Output of a DFT surrogate for real and hypothetical materials (not simulated directly).

According to ML-r2SCAN, ordered YIrGa0.5In0.5 (Ibam) has a hyperbolic window width of 0.000 eV.

According to ML-r2SCAN+rVV10, ThIn2ZnSb4(110) (I-42m) (from the bulk band edges) has an electron affinity χ of 4.25 eV.

According to ML-r2SCAN, NaTl3Ti4Te2O12 (C2/m) has a modulus of elasticity in tension of 63 GPa.

According to ML-r2SCAN with HSE06 band edges, FeNi3 on GaP(001) (remark: this method failed a lab check) has a ΦBp of 1.02 eV.